However they are worded, all statements below give machine-learned estimates of the named method's results, not calculations or measurements. Some random noise has been added.

Here the relaxed separation work for a layer of CuAu (101) on a substrate of WSi2 (101) with an amount of C equivalent to 1/3 ML sandwiched between them (remark: not checked against measurements) is given by estimated r²SCAN as about 1.7 J m⁻².
For the relaxed separation work (lower of the values for leaving the impurity on the film or on the substrate) for the In (101)/Sr-terminated SrVO3 (001) junction incorporating 4.1e14 Mn atoms per square centimetre (remark: this method has passed no lab check, and failed one on pairs that react), the estimated r²SCAN+rVV10 value is 1.02 J m⁻².
In this work, the work of adhesion (energy per area to part the interface into relaxed surfaces, leaving the impurity where the energy is lower) for the Ni (001)/PdCoO2 (01-12) junction incorporating 1.4e15 F atoms per square centimetre (remark: not checked against measurements) at the estimated r²SCAN level is about 0.63 J m⁻².
Question: For an interface holding Si at 0.82 monolayer coverage between Pd (001) and Pd-terminated PdCoO2 (0001) (remark: this method has passed no lab check, and failed one on pairs that react), what is the work of separation after relaxation in estimated r²SCAN+rVV10? Answer: 5.27 J m⁻².
